Rough figures, taken from calculations and perturbed at random.

Within the approximate r2SCAN+rVV10 with HSE06 band edges approximation, the hole barrier from the lower sheet into the upper for a bilayer with SnS on top of ZrNI (remark: this method failed a lab check: barrier for holes) takes the value 0.1 eV.
System: In migration by the vacancy mechanism in Ir (Fm-3m, fcc, on Ir's site, paired with a vacancy of Ir); functional: approximate r2SCAN; solute-vacancy binding energy (positive if they attract): 0.33 eV.
For the electron barrier from the first layer into the second for the interface of InxAl1−xP (x = 0.0625) with AlAs1−xPx (x = 0.5625) on a (110) GaP substrate, the approximate HSE06 + spin-orbit coupling value is 0.0 eV.
Approximate r2SCAN top of the highest hop in which the guest moves for the sulfur–vacancy pair moving on the silicon sublattice in 3C-carborundum (neutral, unpaired electrons: 2): about 1.2 eV.
The energy relative to the main interface site (in place of Si, in the second atomic layer of Si) obtained with approximate r2SCAN for substitutional B on Ge or Si sites at the Si0.5Ge0.5/Si(001) interface (1.69×10¹⁴ per cm²) (remark: the alloy is an ordered stand-in) is 0.09 eV.
At the approximate r2SCAN level, the activation energy of diffusion for the vanadium–vacancy pair moving on the gold sublattice in fcc gold is about 1.61 eV.
For Ge migration by the interstitial mechanism in GaN (P63mc, wurtzite, charge +4) (remark: In r2SCAN a form with the displaced host atom further from the guest, or the host further rearranged, lies up to 0.5 eV below the lowest compact form), approximate r2SCAN gives the migration barrier (within the (0 0 1) plane) as about 1.87 eV.
For the Rh Σ5(210) grain boundary co-doped with one B atom in void 1 and one P atom in place of Rh at the roomy site, approximate r2SCAN (VASP, on a learned potential's structure, cutoff ev: 450, mesh ang: 32, semicore: True) gives the segregation energy per defect as about -1.3 eV.
Estimated transition level above valence band (0/-1) for a La_Hf center in baddeleyite-type hafnium dioxide (approximate HSE06): 1.1 eV.
Density functional theory with approximate HSE06 puts the binding energy (positive if they attract) (between neutral defects) for N on O's site next to interstitial Li in monoclinic HfO2 (P21/c) at about 4.15 eV.
Going by approximate HSE06 + spin-orbit coupling, the segregation energy from the bulk for As substituting for Ge in plane 2 (site 3, 1 Ge and 3 Si neighbors) at the a-Ti0.33(Si,Ge)0.67/Si0.5Ge0.5 interface, sample 3 should be about -0.69 eV.
According to approximate HSE06, the binding energy (positive if they attract) (between neutral defects) for a nearest-neighbor Ga_Si–Ni_i pair in elemental silicon-I equals about 0.8 eV.
Note that the approximate r2SCAN solute-vacancy binding energy (positive if they attract) for the silver–vacancy pair moving on the platinum sublattice in fcc platinum is about -0.11 eV.
System: orthorhombic CaH2 (100) deposited on hexagonal CdS (11-20); functional: approximate r2SCAN+rVV10 with HSE06 band edges; valence offset (film less substrate): -0.5 eV.
The entry for a nearest-neighbor Ca_Al–Zn_Al pair in w-aluminium nitride records the approximate r2SCAN binding energy (positive if they attract) (Ca_Al(0) + Zn_Al(-1) → Ca_Al–Zn_Al(-1)) as about 0.52 eV.
Within approximate HSE06, the binding energy (positive if they attract) (between neutral defects) for a nearest-neighbor Cd_Ga–Si_Ga pair in wurtzite gallium mononitride (P63mc) comes to about 3.29 eV.
